Estimated by a model fitted to DFT

2H-MoS2, Sn on Mo's site next to Y on Mo's site
functional: ML-predicted HSE06
energy lowering upon pairing, Sn_Mo(-1) + Y_Mo(-2) → Sn_Mo–Y_Mo(-3): -0.44 eV

ceria (CeO2) (Fm-3m), C_Ce-F_O pair
functional: ML-estimated HSE06
neutral complex dissociation energy: 0.98 eV